# Values estimated by a neural network for possibly hypothetical materials

Si0.54Y0.29Ta0.17O1.387N0.369 glass; ML-DFT-r2SCAN (remark: a learned potential made the glass); estimated gap with tail states 3.16 eV
Al0.55Si0.45O0.936N0.526 glass; ML-DFT-r2SCAN (remark: a learned potential made the glass); estimated gap with tail states 3.39 eV
As34Ge66 glass; ML-DFT-HSE06 (remark: a learned potential made the glass); estimated gap without tail states 1.55 eV
amorphous Sb6Ge6Ga4Se84; ML-DFT-HSE06 (remark: a learned potential made the glass); estimated gap without tail states 1.96 eV
Ge36Sb22Te42 glass; ML-DFT-HSE06 (remark: a learned potential made the glass); estimated gap without tail states 1.19 eV
amorphous Si31Se69; ML-r²SCAN+D3 (remark: a learned potential made the glass); estimated gap without tail states 2.38 eV
64.9SiO2-19.9MgO-10.5TiO2-4.7Ta2O5 glass (mol%); ML-DFT-HSE06 (remark: a learned potential made the glass); estimated gap with tail states 4.56 eV
amorphous Ge14Sb30S36Te20; ML-r²SCAN+D3 (remark: a learned potential made the glass); estimated gap without tail states 1.40 eV